Read every value below as a machine-learned estimate of what the stated method would give, not as a calculation or measurement. Some random noise has been added.

Here the association energy (neutral pair from neutral constituents, > 0 is attractive) for Be on Si's site next to interstitial Mn in diamond cubic Si (Fd-3m) is given by surrogate HSE as about 2.3 eV.
Entry for the Fe–B complex (Fe_Ge–Bᵢ) in diamond-cubic Ge: surrogate HSE binding energy (positive if they attract) (between neutral defects) = about 2.4 eV.
For the Eb for neutral pair from neutral constituents (positive = bound) of calcium at a substitutional site complexed with sodium at a substitutional site in diamond-cubic Ge, surrogate HSE yields 2.79 eV.
In this work, the binding energy (positive if they attract) (between neutral defects) for Bi on Ge's site next to interstitial Zn in diamond-cubic Ge (Fd-3m) at the surrogate HSE level is 0.5 eV.
